Surrogate-model predictions

| Crystal | System | Method | Binding energy (positive if they attract) (O_Si(0) + O_i(0) → O_Si–O_i(0)) [eV] |
|---|---|---|---|
| α-quartz SiO2 | O_Si substitutional defect immediately neighbouring an extra O atom between lattice sites | ML-predicted HSE06 | 3.74 |